Machine-learning estimates, not calculations

Formula  Functional  Remark  Work of separation [J/m²]
Na(110) on CaGe2O5(010)  ML-r²SCAN+rVV10  this method failed a lab check: work of separation  0.74
Pnma CoB(210) on Pm-3m ErMg(110)  ML-r²SCAN+rVV10  -  3.55